Estimates, from a fitted model

# ML-estimated melting point [kelvin]; ML-estimated thermal conductivity [W/(m K)]; ML-estimated formation energy [eV/atom]; ML-estimated Debye characteristic temperature [kelvin]; ML-estimated highest Raman-active frequency [cm⁻¹]
silver fluosilicate (Ag2SiF6): 700, 0.97, -2.43, 216, 777
Na2H5F7 (space group P21/c, no. 14): 330, 2.51, -2.09, 308, 2077
K9O2: 580, 66, -0.64, 136, 240
CrH3Rh3Cl15: 540, 1.45, -0.85, 197, 1207
Ni4Pb: 1300, 20.1, 0.01, 267, 248
Tb26In9Rh8: 1300, 3.17, -0.66, 196, 178
PbBr4: 390, 0.55, -0.56, 102, 225
Na2LaCl5: 870, 1.15, -2.44, 244, 239